Surrogate-model predictions

We ran estimated r2SCAN+rVV10 on CdO(100) on top of monoclinic BiVO4(010) and found that its work of separation is 0.7 J/m². We ran estimated r2SCAN+rVV10 on PtGe2(110) on top of BaMoO4(001) (remark: this method failed a lab check: work of separation) and found that its work of separation is 0.4 J/m². We ran estimated r2SCAN+rVV10 on Ti(0001) on top of ScPtSb(110) (remark: this method failed a lab check: work of separation) and found that its work of separation is 3.1 J/m². When Pd(111) on top of Nb3B2(111) is calculated with estimated r2SCAN+rVV10, the work of separation is 4.9 J/m². When TiB2(10-12) on top of NbAs(001) is calculated with estimated r2SCAN+rVV10, the work of separation is 4.1 J/m². We ran estimated r2SCAN+rVV10 on ThRh3(110) on top of YGe(001) and found that its work of separation is 4 J/m². We ran estimated r2SCAN+rVV10 on C2/m Gd3BiO3(100) on I41/a SrZnF4(001) and found that its work of separation is 1.2 J/m². We ran estimated r2SCAN+rVV10 on RuB2(100) on top of Ni3C(11-23) and found that its work of separation is 4.2 J/m².